{"formula": "RuPd₃", "sg": "Pm3̄m", "xc": "ML-DFT-r2SCAN", "product of resistivity and mean free path [×10⁻¹⁶ Ω m²]": 7.3}
{"formula": "V2Mn21Si6", "sg": "P1", "xc": "ML-DFT-r2SCAN", "product of resistivity and mean free path [×10⁻¹⁶ Ω m²]": 37.5}
{"formula": "V4InGeC2", "sg": "P-6m2", "xc": "ML-DFT-r2SCAN", "product of resistivity and mean free path [×10⁻¹⁶ Ω m²]": 14.7}
{"formula": "FePd₂Cu", "sg": "P4/mmm", "xc": "ML-DFT-r2SCAN", "product of resistivity and mean free path [×10⁻¹⁶ Ω m²]": 14.8}
{"formula": "Ag₂Ga₄Al₃", "sg": "P1̄", "xc": "ML-DFT-r2SCAN", "product of resistivity and mean free path [×10⁻¹⁶ Ω m²]": 10.7}
{"formula": "Cr₂NiSe₄", "sg": "P1", "xc": "ML-DFT-r2SCAN", "product of resistivity and mean free path [×10⁻¹⁶ Ω m²]": 142}
{"formula": "Mg₂AgIn₃", "sg": "Pmm2", "xc": "ML-DFT-r2SCAN", "product of resistivity and mean free path [×10⁻¹⁶ Ω m²]": 10.3}
{"formula": "La₂Cr₁₃P₇Pd₃", "sg": "P3̄", "xc": "ML-DFT-r2SCAN", "product of resistivity and mean free path [×10⁻¹⁶ Ω m²]": 49.6}
{"formula": "Li4Cd3HgAs4", "sg": "P-42c", "xc": "ML-r²SCAN+rVV10", "product of resistivity and mean free path [×10⁻¹⁶ Ω m²]": 460}
{"formula": "VAg₉Sc₂", "sg": "Pm", "xc": "ML-DFT-r2SCAN", "product of resistivity and mean free path [×10⁻¹⁶ Ω m²]": 22.9}
{"formula": "Zr2Rh5P2", "sg": "P4/mmm", "xc": "ML-DFT-r2SCAN", "product of resistivity and mean free path [×10⁻¹⁶ Ω m²]": 19.6}
{"formula": "Au₂Cu₃", "sg": "Cmce", "xc": "ML-DFT-r2SCAN", "product of resistivity and mean free path [×10⁻¹⁶ Ω m²]": 10.5}
{"formula": "W₆GaSi", "sg": "P4/mmm", "xc": "ML-DFT-r2SCAN", "product of resistivity and mean free path [×10⁻¹⁶ Ω m²]": 12.4}
{"formula": "RaV₂", "sg": "Imma", "xc": "ML-DFT-r2SCAN", "product of resistivity and mean free path [×10⁻¹⁶ Ω m²]": 30.9}
{"formula": "Ta20Nb7Ir20O", "sg": "P63/mcm", "xc": "ML-DFT-r2SCAN", "product of resistivity and mean free path [×10⁻¹⁶ Ω m²]": 22.2}
{"formula": "Fe₄NiCo₅", "sg": "P4/mmm", "xc": "ML-DFT-r2SCAN", "product of resistivity and mean free path [×10⁻¹⁶ Ω m²]": 9.6}
{"formula": "Rh₂PdAu", "sg": "I4/mmm", "xc": "ML-DFT-r2SCAN", "product of resistivity and mean free path [×10⁻¹⁶ Ω m²]": 7.7}
{"formula": "Ho₅Ni₂Bi", "sg": "I4/mcm", "xc": "ML-DFT-r2SCAN", "product of resistivity and mean free path [×10⁻¹⁶ Ω m²]": 28.4}
{"formula": "NbRh₅Si₄", "sg": "P4/mmm", "xc": "ML-DFT-r2SCAN", "product of resistivity and mean free path [×10⁻¹⁶ Ω m²]": 14.3}
{"formula": "La₄Al₄GePt₃", "sg": "Pmm2", "xc": "ML-DFT-r2SCAN", "product of resistivity and mean free path [×10⁻¹⁶ Ω m²]": 23.3}
{"formula": "TaGa", "sg": "Cmcm", "xc": "ML-DFT-r2SCAN", "product of resistivity and mean free path [×10⁻¹⁶ Ω m²]": 27.0}
{"formula": "Cu₃CoSe₄", "sg": "I4̄2m", "xc": "ML-DFT-r2SCAN", "product of resistivity and mean free path [×10⁻¹⁶ Ω m²]": 16.5}
{"formula": "Li₅Sn₂Bi", "sg": "P3m1", "xc": "ML-DFT-r2SCAN", "product of resistivity and mean free path [×10⁻¹⁶ Ω m²]": 90}
{"formula": "Nb₂V₃Zr", "sg": "P6₃/mmc", "xc": "ML-DFT-r2SCAN", "product of resistivity and mean free path [×10⁻¹⁶ Ω m²]": 14.5}
{"formula": "Sr₂Pd₂In₃", "sg": "C2/m", "xc": "ML-DFT-r2SCAN", "product of resistivity and mean free path [×10⁻¹⁶ Ω m²]": 20.6}
{"formula": "Mo₂RuGe₂", "sg": "P4/mbm", "xc": "ML-DFT-r2SCAN", "product of resistivity and mean free path [×10⁻¹⁶ Ω m²]": 20.4}
{"formula": "ErFe₂Ga₂", "sg": "I4/m", "xc": "ML-DFT-r2SCAN", "product of resistivity and mean free path [×10⁻¹⁶ Ω m²]": 20.9}
{"formula": "Pd₇CaSe₂", "sg": "I4/mmm", "xc": "ML-DFT-r2SCAN", "product of resistivity and mean free path [×10⁻¹⁶ Ω m²]": 15.7}
{"formula": "Ti₆Os₅Co", "sg": "Aea2", "xc": "ML-DFT-r2SCAN", "product of resistivity and mean free path [×10⁻¹⁶ Ω m²]": 18.9}
{"formula": "PuHf₃H₃Au₄", "sg": "P3̄m1", "xc": "ML-DFT-r2SCAN", "product of resistivity and mean free path [×10⁻¹⁶ Ω m²]": 29.3}
{"formula": "Cr₃AlB₄", "sg": "Pmmm", "xc": "ML-DFT-r2SCAN", "product of resistivity and mean free path [×10⁻¹⁶ Ω m²]": 31.5}
{"formula": "Ca₃LaGa₇Au₃", "sg": "P4/mmm", "xc": "ML-DFT-r2SCAN", "product of resistivity and mean free path [×10⁻¹⁶ Ω m²]": 15.8}